Surrogate-model predictions

Within ML-estimated HSE06, C on Sb's site next to Sn on Ga's site in zinc-blende GaSb (space group F-43m) is found to have a pair binding energy (EF at the VBM, > 0 is attractive) of 0.34 eV.
Br on P's site next to a vacancy of Ga in zinc-blende GaP (space group F-43m) was studied in ML-estimated HSE06, where its pair binding energy (Br(P)⁺² + V(Ga)⁻¹ -> (Br(P)-V(Ga))⁺¹, > 0 is attractive) equals 2.01 eV.
A pair made of a substitutional As impurity at the In site and a substitutional As impurity at the In site in zincblende indium monophosphide (space group F-43m) was studied in ML-estimated HSE06, where its pair binding energy (neutral defects, > 0 is attractive) equals 0.36 eV.
A pair made of O at an interstitial site and a substitutional O dopant in diamond cubic elemental silicon (space group Fd-3m) was studied in surrogate HSE06, where its pair binding energy (O(Si)⁰ + O(i)⁰ -> (O(Si)-O(i))⁰, > 0 is attractive) equals 1.31 eV.
A pair made of Mn at an interstitial site and C at an interstitial site in θ-aluminium oxide (space group C2/m) was studied in ML-predicted HSE06, where its pair binding energy (C(i)⁰ + Mn(i)⁰ -> (C(i)-Mn(i))⁰, > 0 is attractive) equals 1.74 eV.
In on W's site next to Ti on W's site in 2H-WSe2 (space group P63/mmc) was studied in ML-estimated HSE06, where its pair binding energy (In(W)⁻¹ + Ti(W)⁰ -> (In(W)-Ti(W))⁻¹, > 0 is attractive) equals 0.13 eV.
Within estimated HSE06, a pair made of a Hf vacancy and a substitutional In impurity at the Hf site in monoclinic hafnium dioxide is found to have a pair binding energy (Fermi level at the host's own trapped hole's level, > 0 is attractive) of 0.46 eV.
A pair made of Cu at an interstitial site and a substitutional Cd impurity at the Ge site in quartz-type germanium oxide was studied in ML-HSE06, where its pair binding energy (EF at the CBM, > 0 is attractive) equals 0.58 eV.
Within ML-estimated HSE06, a pair made of Na at an interstitial site and a Si vacancy in sinoite (disilicon dinitride oxide) is found to have a pair binding energy (V(Si)⁻¹ + Na(i)⁺¹ -> (V(Si)-Na(i))⁰, > 0 is attractive) of 2.63 eV.
Within estimated HSE06, a pair made of a substitutional Si impurity at the B site and a substitutional Hf impurity at the B site in h-boron nitride (space group P63/mmc) is found to have a pair binding energy (Hf(B)⁺¹ + Si(B)⁺¹ -> (Hf(B)-Si(B))⁺², > 0 is attractive) of -0.58 eV.
A pair made of a substitutional Sc impurity at the In site and a substitutional C impurity at the Ga site in CuAu-type InGaAs2 (alloy with ordered site occupancy) was studied in ML-HSE06, where its pair binding energy (C(Ga)⁺¹ + Sc(In)⁰ -> (C(Ga)-Sc(In))⁺¹, > 0 is attractive) equals 0.04 eV.
A pair made of an Y antisite on the O site and a substitutional Fe impurity at the Y site in cubic yttrium(III) oxide (space group Ia-3) was studied in ML-HSE06, where its pair binding energy (Fe(Y)⁻² + Y(O)⁻¹ -> (Fe(Y)-Y(O))⁻³, > 0 is attractive) equals 1.67 eV.
Within estimated HSE06, a pair made of Ni at an interstitial site and a substitutional Zr impurity at the Al site in wurtzite aluminium nitride is found to have a pair binding energy (Zr(Al)⁰ + Ni(i)⁰ -> (Zr(Al)-Ni(i))⁰, > 0 is attractive) of 0.69 eV.
A pair made of a substitutional F impurity at the O site and a substitutional Ag impurity at the Si site in quartz (silicon(IV) oxide) (space group P3221) was studied in ML-estimated HSE06, where its pair binding energy (Ag(Si)⁰ + F(O)⁺¹ -> (Ag(Si)-F(O))⁺¹, > 0 is attractive) equals 2.06 eV.
Within estimated HSE06, a pair made of a substitutional Sb impurity at the Si site and a substitutional Cr impurity at the C site in 4H-carborundum is found to have a pair binding energy (neutral defects, > 0 is attractive) of 1.27 eV.
A pair made of a substitutional Sc impurity at the Ga site and a substitutional Al impurity at the Ga site in β-gallia was studied in surrogate HSE06, where its pair binding energy (EF at the CBM, > 0 is attractive) equals 0.02 eV.
Within ML-HSE06, a pair made of N at an interstitial site and a substitutional Ga dopant in diamond-cubic germanium is found to have a pair binding energy (Ga(Ge)⁻¹ + N(i)⁺¹ -> (Ga(Ge)-N(i))⁰, > 0 is attractive) of 0.75 eV.
Al on Ga's site next to Ba on Zn's site in InGaZnO4 (space group P2/m) (an ordered alloy) was studied in ML-HSE06, where its pair binding energy (Al(Ga)⁰ + Ba(Zn)⁰ -> (Al(Ga)-Ba(Zn))⁰, > 0 is attractive) equals 0.09 eV.
Within ML-HSE06, a pair made of C at an interstitial site and a substitutional Ca impurity at the Zr site in monoclinic HfZrO4 (hafnium zirconate) (space group Pc) (alloy with ordered site occupancy) is found to have a pair binding energy (neutral defects, > 0 is attractive) of 5.03 eV.
Within ML-HSE06, a pair made of O at an interstitial site and Li at an interstitial site in zincblende SiGe (alloy with ordered site occupancy) is found to have a pair binding energy (EF at midgap, > 0 is attractive) of 0.35 eV.
A pair made of a substitutional Zn impurity at the Sn site and a substitutional Mg impurity at the Sn site in rutile tin(IV) oxide was studied in surrogate HSE06, where its pair binding energy (Mg(Sn)⁻² + Zn(Sn)⁻² -> (Mg(Sn)-Zn(Sn))⁻⁴, > 0 is attractive) equals -1.52 eV.
A pair made of a substitutional Ti impurity at the W site and a substitutional Ti impurity at the W site in 2H-tungsten(IV) sulfide was studied in ML-HSE06, where its pair binding energy (Ti(W)⁻¹ + Ti(W)⁰ -> (Ti(W)-Ti(W))⁻¹, > 0 is attractive) equals 0.24 eV.
Within ML-HSE06, a pair made of a substitutional Al impurity at the La site and a substitutional Ag impurity at the La site in A-lanthanum(III) oxide is found to have a pair binding energy (Ag(La)⁰ + Al(La)⁺¹ -> (Ag(La)-Al(La))⁺¹, > 0 is attractive) of 0.56 eV.
A pair made of a substitutional P impurity at the Te site and a substitutional Mg impurity at the Zn site in zincblende zinc telluride was studied in surrogate HSE06, where its pair binding energy (Mg(Zn)⁰ + P(Te)⁻¹ -> (Mg(Zn)-P(Te))⁻¹, > 0 is attractive) equals 0.27 eV.
Within surrogate HSE06, a pair made of Na at an interstitial site and a substitutional Ag impurity at the Mo site in 2H-molybdenum(IV) sulfide (space group P63/mmc) is found to have a pair binding energy (EF at the CBM, > 0 is attractive) of 1.37 eV.
Within surrogate HSE06, a pair made of Mn at an interstitial site and Cl at an interstitial site in bixbyite indium sesquioxide is found to have a pair binding energy (Cl(i)⁺¹ + Mn(i)⁺¹ -> (Cl(i)-Mn(i))⁺², > 0 is attractive) of 0.08 eV.
Within ML-predicted HSE06, a pair made of Cr at an interstitial site and a substitutional Te impurity at the S site in cubic zinc(II) sulfide is found to have a pair binding energy (neutral defects, > 0 is attractive) of 0.29 eV.
Within ML-estimated HSE06, a pair made of Cl at an interstitial site and a substitutional Li dopant in cubic C (carbon) (space group Fd-3m) is found to have a pair binding energy (neutral defects, > 0 is attractive) of 6.18 eV.
A pair made of a substitutional Ta impurity at the Ga site and a substitutional Li impurity at the Ga site in alpha-gallium mononitride was studied in ML-HSE06, where its pair binding energy (EF at the CBM, > 0 is attractive) equals 1.3 eV.
I on O's site next to W on Zr's site in monoclinic ZrO2 (space group P21/c) was studied in ML-estimated HSE06, where its pair binding energy (I(O)⁺¹ + W(Zr)⁺² -> (I(O)-W(Zr))⁺³, > 0 is attractive) equals -0.07 eV.
Within surrogate HSE06, a pair made of Co at an interstitial site and a substitutional Li impurity at the Zn site in wurtzite zinc monoxide is found to have a pair binding energy (Li(Zn)⁻¹ + Co(i)⁺² -> (Li(Zn)-Co(i))⁺¹, > 0 is attractive) of 1.63 eV.